Surrogate-model predictions

Within ML-estimated r²SCAN+rVV10, silver(110) with a Co2MnGa(111) overlayer is found to have a work of separation of 2.83 J/m².
Sb2Te(0001) with an Y4C5(110) overlayer was studied in ML-estimated r²SCAN+rVV10, where its work of separation equals 1.01 J/m².
Within ML-estimated r²SCAN+rVV10, Ti5Se4(100) with a ZrRu(100) overlayer is found to have a work of separation of 2.23 J/m².
Within ML-estimated r²SCAN+rVV10, sodium(110) with a niobium disilicide (0001) overlayer is found to have a work of separation of 1.14 J/m².
Within ML-estimated r²SCAN+rVV10, Pm-3m PdCu3(100) on Pm-3m Pd3Sn(100) is found to have a work of separation of 3.67 J/m².
Bi4Te3(10-14) with a Bi2Te2Se(0001) overlayer was studied in ML-estimated r²SCAN+rVV10, where its work of separation equals 0.3 J/m².
copper(I) chloride (100) with a tantalum disulfide (0001) overlayer was studied in ML-estimated r²SCAN+rVV10 (remark: this method failed a lab check: work of separation), where its work of separation equals 0.66 J/m².
Mo5Ge3(100) with a copper(100) overlayer was studied in ML-estimated r²SCAN+rVV10, where its work of separation equals 2.56 J/m².